Rough figures, taken from calculations and perturbed at random

| Compound | Symmetry | System | Functional | Remark | Result |
|---|---|---|---|---|---|
| WSe2 | P63/mmc | Pt migration by the interstitial mechanism, bulk 2H, charge 0 | approximate r²SCAN | - | migration barrier (within the (0 0 1) plane) 1.02 eV |
| scandium oxide (Sc2O3) | Ia-3 | magnesium hopping between interstitial positions, bixbyite, q = +2 | approximate r²SCAN | 1 of the search's elastic bands or relaxations gave no result, which could hide a lower path | migration barrier (in all three dimensions) 1.5 eV |
| Ge1 Si1 | F-43m | ruthenium hopping between interstitial positions, ordered zinc-blende, q = 0, unpaired electrons: 2 | approximate r²SCAN | The search reached its limit of time before it had tried every likely hop, so a lower path is likelier than usual | migration barrier (in all three dimensions) 1.03 eV |
| hafnium oxide (HfO2) | Pca2_1 | tin hopping between interstitial positions, polar orthorhombic, q = +4 | approximate r²SCAN | r2SCAN's barrier changed by +0.41 eV from the smaller supercell to the larger, so it may not be converged in the cell's size | migration barrier (along [0 0 1]) 2.6 eV |
| yttrium oxyfluoride (YOF) | R-3m | magnesium–vacancy pair moving on the yttrium sublattice, rhombohedral, q = -4 | approximate r²SCAN | 1 of the search's elastic bands or relaxations gave no result, which could hide a lower path; The guest and the vacancy have formal charges of one sign, so they may repel, and be kept together only by the definition | migration barrier (within the (0 0 1) plane) 2.52 eV |
| magnesium oxide (MgO) | - | zirconium hopping between interstitial positions, q = +2, unpaired electrons: 2 | approximate HSE06 | In r2SCAN a form with the displaced host atom further from the guest, or the host further rearranged, lies up to 0.6 eV below the lowest compact form; If the spin changes on the way, to 0 unpaired electrons, the barrier in r2SCAN could be as low as 0.55 eV; If the spin changes on the way, to 0 unpaired electrons, the barrier in HSE06 could be as low as 0.45 eV | migration barrier (in all three dimensions) 1.23 eV |
| cuprous oxide (Cu2O) | Pn-3m | nickel hopping between interstitial positions, cuprite, q = 0 | approximate HSE06 | At the highest saddle the closed shell isn't the lowest electronic state | migration barrier (in all three dimensions) 0.53 eV |
| HfSiO4 | I41/amd | As migration by the interstitial mechanism, zircon-type, charge -1 | approximate HSE06 | - | migration barrier (along [0 0 1]) 0.89 eV |